* GaAlAs$_2$ (gallium aluminum arsenide) (No. 115), Zr-on-Ga substitution, at the allowed chemical potentials that minimize its formation energy: ML-r²SCAN with HSE06 band edges (remark: further charges may be stable) E$_{form}$ (E$_F$ at midgap) 2.2 eV
* In12SbAs3P8 (I-42d), interstitial H: an ML model of the study of a defect (r²SCAN, against HSE06's band edges) (remark: further charges may be stable) mid-gap defect formation energy in the most favourable chemical-potential limit 1.4 eV
* Zn$_2$GaPN$_4$ (No. 82), vanadium-on-P substitution: an ML model of the study of a defect (r²SCAN, against HSE06's band edges) (remark: further charges may be stable) mid-gap defect formation energy in the most favourable chemical-potential limit 1.3 eV
* BaHfN$_2$ (barium hafnium nitride) (No. 129), Rh-on-Hf substitution, at the allowed chemical potentials that minimize its formation energy: ML-r²SCAN with HSE06 band edges (remark: further charges may be stable) E$_{form}$ (E$_F$ at midgap) 3.1 eV
* HfSe3 (P21/m), interstitial Li: an ML model of the study of a defect (r²SCAN+rVV10, against HSE06's band edges) (remark: further charges may be stable) mid-gap defect formation energy in the most favourable chemical-potential limit 0.5 eV
* scandium tantalate (No. 30), H interstitial defect, at the allowed chemical potentials that minimize its formation energy: ML-r²SCAN with HSE06 band edges (remark: further charges may be stable) E$_{form}$ (E$_F$ at midgap) 0.2 eV
* Sr3(BO3)P (P63/mmc), B vacancy, in the growth that favours it most: ML-r²SCAN with HSE06 band edges (remark: further charges may be stable) E$_{form}$ (E$_F$ at midgap) 4.5 eV
* Sm$_6$TeO$_{12}$ (No. 148), Ca-on-Sm substitution, at the allowed chemical potentials that minimize its formation energy: ML-r²SCAN with HSE06 band edges (remark: further charges may be stable) E$_{form}$ (E$_F$ at midgap) 0.2 eV